These notes report only estimates from a machine-learned model of what the named methods would give, not calculations or measurements. Some random noise has been added.

For Pt(001) on zircon-type ZrSiO4(100) with 1.9e14 atoms/cm² of Cl where the two meet (remark: not checked against measurements), the work of separation after relaxation at the surrogate r2SCAN level of theory is 0.15 J/m².
The separation energy per unit area (after relaxation, impurity kept on the side that minimizes the energy) for Fe2P-type Pd2Si(10-11) coated with Sn(100), with O impurities at 9.4e14 cm⁻² at the boundary (remark: not checked against measurements), according to surrogate r2SCAN, is 1.2 J/m2.
Entry for the NiAl(110)/ε-TaN-type TaN(11-20) interface after the addition of 13.4 atoms/nm² of Cl (remark: this method has passed no lab check, and failed one on pairs that react): surrogate r2SCAN+rVV10 work of separation = about 1.6 J/m².
If surrogate r2SCAN is used for Ru(0001) on δ-MoN-type MoN(10-10) with 0.40 ML of O where the two meet (remark: not checked against measurements), the resulting work of separation (relaxed separated slabs minus the joined interface, per unit area, with the impurity on its preferred side) is 0.34 J/m2.
Based on surrogate r2SCAN, the work of separation (relaxed separated slabs minus the joined interface, per unit area, with the impurity on its preferred side) for Mo(110) deposited over B at a dose of 7.4e14 cm^-2 on AlPO4(10-12) (berlinite structure) (remark: not checked against measurements) is estimated at 0.2 J/m2.
What does surrogate r2SCAN+rVV10 give for the relaxed interfacial work of separation of a layer of Sn(100) on a substrate of B-ended aluminium diboride-type HfB2(0001) with F at a coverage of 1/3 ML sandwiched between them (remark: this method has passed no lab check, and failed one on pairs that react)? 2.12 J/m².
For the Al(111)/TaN(11-20) (ε-TaN structure) interface after the addition of 6.1e14 N atoms per square centimetre (remark: not checked against measurements), surrogate r2SCAN gives the work of adhesion (energy per area to part the interface into relaxed surfaces, leaving the impurity where the energy is lower) as 1.9 J/m2.
Using surrogate r2SCAN, we find that the relaxed work of separation (cost per unit area of detaching the film, with the impurity on the more favourable face) for Cu(111) bonded to β-gallia-type Ga2O3(010) with 10.2 atoms/nm² of B in between (remark: not checked against measurements) is about 1.71 J/m².
Density functional theory with surrogate r2SCAN puts the relaxed separation work (lower of the values for leaving the impurity on the film or on the substrate) for Sn(100) deposited over 9.9e14 atoms/cm² of Si on ZnWO4(010) (wolframite structure) (remark: not checked against measurements) at about 0.43 J/m2.
Evaluating the work of separation after relaxation for CuAu(101) in contact with TiSi(210) (FeB structure) across an interface containing 9.6e14 atoms/cm² of S (remark: not checked against measurements) with surrogate r2SCAN gives 0.6 J/m².
Entry for CoAl(110) bonded to Hf-ended aluminium diboride-type HfB2(0001) with 1/2 ML of H in between (remark: not checked against measurements): surrogate r2SCAN relaxed work of separation (cost per unit area of detaching the film, with the impurity on the more favourable face) = 2.4 J/m2.
We report the surrogate r2SCAN relaxed separation energy per unit area for Mo(110) deposited over 9.1e14 atoms/cm² of N on V-ended SrVO3(001) (cubic perovskite structure) (remark: not checked against measurements) as 0.9 J/m².
Result for the Re(0001)/wurtzite-type AlN(11-20) stack with 1/3 ML of F between the layers (remark: not checked against measurements), surrogate r2SCAN level, film-substrate work of separation (including relaxation, with the impurity remaining on the surface where it is more stable): 1.99 J/m2.
When an interface holding O at an areal density of 9.3 nm^-2 between Mg(0001) and MgO(001) (rock salt structure) (remark: not checked against measurements) is treated with surrogate r2SCAN, the interfacial work of separation (both surfaces relaxed, impurity retained by the one that binds it more strongly) is 1.7 J/m2.
Estimated interfacial work of separation (both surfaces relaxed, impurity retained by the one that binds it more strongly) for the In(101)-on-La-ended X1 oxyorthosilicate-type La2SiO5(010) interface carrying Si at an areal density of 2.4 nm^-2 (remark: not checked against measurements) (surrogate r2SCAN): about 0.7 J/m2.
Evaluating the relaxed work of separation (cost per unit area of detaching the film, with the impurity on the more favourable face) for NiAl(110) on TaN(11-20) (ε-TaN structure) with Zr at a coverage of 0.56 ML trapped beneath the film (remark: not checked against measurements) with surrogate r2SCAN gives 3.31 J/m².
In this work, the relaxed work of adhesion for Sn(100) in contact with rock salt-type HfN(001) across an interface containing H at an areal density of 7.1 nm^-2 (remark: this method has passed no lab check, and failed one on pairs that react) at the surrogate r2SCAN+rVV10 level is 1.4 J/m².
The value we adopt for the surrogate r2SCAN+rVV10 relaxed work of separation (cost per unit area of detaching the film, with the impurity on the more favourable face) of TiN(001) on Ni2B(101) (CuAl2 structure) with O at 1/4 monolayer coverage between them (remark: this method has passed no lab check, and failed one on pairs that react) is 2.05 J/m².
